Neural-network predictions for real and hypothetical materials (not simulated directly)

crystal, theory, valence band offset (film relative to the substrate) [eV]
rhombohedral LiNbO3(11-20) covered by tetragonal ZnGeP2(100), ML-r2SCAN+rVV10 with HSE06 band edges, 3.7